Estimated by a model fitted to DFT

Task: estimate the surrogate r2SCAN+rVV10 result for CaGeN2(100) with a Ba3SnO(100) overlayer (remark: this method failed a lab check: work of separation).
Answer: work of separation 2.02 J/m²

Task: estimate the surrogate r2SCAN+rVV10 result for Fe(110) on SrO(110) (rock salt structure) (remark: this method failed a lab check: a work of adhesion's change between two substrates).
Answer: work of separation 1.51 J/m²

Task: estimate the surrogate r2SCAN+rVV10 result for Mo2GaC(0001) with a Ti6Ge5(010) overlayer.
Answer: work of separation 4.29 J/m²

Task: estimate the surrogate r2SCAN+rVV10 result for BaAu2O4(100) with a TcP3(100) overlayer.
Answer: work of separation 3.17 J/m²

Q: What does surrogate r2SCAN+rVV10 give for Cr(110)/TiO2-terminated SrTiO3(001) (remark: this method failed a lab check: a work of adhesion's change between two substrates)?
A: The work of separation is 2.2 J/m².

Task: estimate the surrogate r2SCAN+rVV10 result for CuSe2(010) with a WSi2(001) overlayer.
Answer: work of separation 1.42 J/m²

Q: What does surrogate r2SCAN+rVV10 give for Pt(111) with a Ru2B3(10-11) overlayer?
A: The work of separation is 4.56 J/m².

Task: estimate the surrogate r2SCAN+rVV10 result for Cu(111) with a BaNbO3(111) overlayer.
Answer: work of separation 2.45 J/m²

Q: What does surrogate r2SCAN+rVV10 give for LaAsTe(101) with a Ta4N5(100) overlayer (remark: this method failed a lab check: work of separation)?
A: The work of separation is 1.44 J/m².

Task: estimate the surrogate r2SCAN+rVV10 result for Sr(001) on NbSi2(11−21) (C40 structure) (remark: this method has passed no lab check, and failed one on pairs that react).
Answer: work of separation 1.62 J/m²

Q: What does surrogate r2SCAN+rVV10 give for FeSi(100) with a Dy(0001) overlayer (remark: this method failed a lab check: work of separation)?
A: The work of separation is 3.77 J/m².

Task: estimate the surrogate r2SCAN+rVV10 result for CaTiO3(010) with a ZrRu(111) overlayer (remark: this method failed a lab check: work of separation).
Answer: work of separation 2.44 J/m²

Q: What does surrogate r2SCAN+rVV10 give for Cr(110) on Ta3N5(110) (pseudobrookite structure) (remark: this method failed its lab check)?
A: The work of separation is 2.67 J/m².

Q: What does surrogate r2SCAN+rVV10 give for Pm-3m TbZn(100) on I4/mcm CuAl2(110)?
A: The work of separation is 2.78 J/m².

Q: What does surrogate r2SCAN+rVV10 give for P63/mmc V2GaC(0001) on Pm-3n Nb3Te(111)?
A: The work of separation is 4.14 J/m².

Q: What does surrogate r2SCAN+rVV10 give for P-3m1 PtSe2(0001) on P6/mmm SrAg5(0001)?
A: The work of separation is 1.12 J/m².